Machine-learning estimates, not calculations

monoclinic HfO2, S in place of one O atom beside P in place of one Hf atom / ML-predicted HSE06 (remark: shallow levels aren't counted) / location of ε(+1/-1) above the valence band edge: 4.22 eV
4H-SiC, Cl_C-F_C complex / estimated HSE06 (remark: shallow levels aren't counted) / +2/+1 level relative to the VBM: 2.2 eV
hexagonal La2O3, nearest-neighbour pair of the Cl_O substitutional defect and the Hf-on-La substitution / ML-estimated HSE06 (remark: shallow levels aren't counted) / thermodynamic charge transition level (-1/-2) from the valence band: 5.13 eV
wurtzite AlN, complex of one Se atom in place of a host N atom and substitutional Be on the Al site at nearest-neighbour separation / surrogate HSE06 (remark: shallow levels aren't counted) / ε(+3/+2) referenced to the valence band edge: 0.4 eV
monoclinic ZrO2 in P21/c, Sb on Zr's site next to interstitial H / ML-HSE06 (remark: shallow levels aren't counted) / 0/-2 level, VBM-referenced: 4.23 eV
low quartz (SiO2), sodium atom at an interstitial site beside a copper interstitial / estimated HSE06 (remark: shallow levels aren't counted) / 0/-2 thermodynamic level (from VBM): 7.69 eV
diamond cubic Si in Fd-3m, Pd on Si's site next to interstitial N / ML-estimated HSE06 (remark: shallow levels aren't counted) / location of ε(0/-1) above the valence band edge: 0.75 eV
zinc-blende BAs, sulfur in place of one arsenic atom next to an oxygen interstitial / ML-HSE06 (remark: shallow levels aren't counted) / energy of the +1/-1 transition above the valence band top: 1.62 eV